{"formula": "La4RhPt(11-1) slab", "sg": "C2/c, #15", "xc": "ML-r²SCAN", "work function [eV]": 2.64}
{"formula": "P63/mmc InSe(0001) on I-42d AgGaS2(101)", "xc": "ML-r2SCAN+rVV10 with HSE06 band edges", "valence offset (film less substrate) [eV]": 0.20}